Approximate values from a learned model for materials that may not exist (not simulated directly).

| formula | symmetry | theory | interband ε2 (3 eV) |
|---|---|---|---|
| orthorhombic ZrMgZn2 | Cmcm | ML-r2SCAN meta-GGA | 14 |
| cubic TlPtFeSi | F-43m | ML-r2SCAN meta-GGA | 13 |
| triclinic Hg2H2F7 | P-1 | ML-r2SCAN meta-GGA | 0.36 |
| cubic SrYAgCa | F-43m | ML-r2SCAN meta-GGA | 4.7 |